Properties predicted by machine learning for possibly hypothetical materials.

When PdAuZnIn (F-43m) is calculated with ML-r2SCAN meta-GGA, the unscreened free-electron (Drude) plasma energy is 8.66 eV.
We ran ML-r2SCAN meta-GGA on Cu2RhGeS2 (C2/m) and found that its unscreened free-electron (Drude) plasma energy is 2.71 eV.
When Y3Cu2Au4 (C2/m) is calculated with ML-r2SCAN meta-GGA, the unscreened free-electron (Drude) plasma energy is 4.82 eV.
We ran ML-r2SCAN meta-GGA on HfMg8Co4 (I4/mmm) and found that its unscreened free-electron (Drude) plasma energy is 3.07 eV.
We ran ML-r2SCAN meta-GGA on Ba2MgSbO6 (Fm-3m) and found that its unscreened free-electron (Drude) plasma energy is 1.63 eV.
When NbIn5Al (I-4m2) is calculated with ML-r2SCAN meta-GGA, the unscreened free-electron (Drude) plasma energy is 3.96 eV.
When Pt6MnSi2 (P-62m) is calculated with ML-r2SCAN meta-GGA, the unscreened free-electron (Drude) plasma energy is 4.02 eV.
We ran ML-r2SCAN meta-GGA on LaYTi8AgRh (P4/mmm) and found that its unscreened free-electron (Drude) plasma energy is 2.57 eV.
We ran ML-r2SCAN meta-GGA on Ba2SrMg3In3 (I-4m2) and found that its unscreened free-electron (Drude) plasma energy is 2.84 eV.
We ran ML-r2SCAN meta-GGA on Hf5Co5P2Rh3Au5 (P3m1) and found that its unscreened free-electron (Drude) plasma energy is 2.31 eV.
When Ba2PtGa4Al3 (P-4m2) is calculated with ML-r2SCAN meta-GGA, the unscreened free-electron (Drude) plasma energy is 4.33 eV.
When La2Pt2Cu3 (C2/m) is calculated with ML-r2SCAN meta-GGA, the unscreened free-electron (Drude) plasma energy is 3.72 eV.